Properties predicted by machine learning for possibly hypothetical materials (not first-principles results):

[ML-HSE] non-crystalline SiO2-Y2O3-La2O3 (molar ratio 83:11.1:5.8) (remark: a learned potential made the glass): estimated gap with tail states = 5.85 eV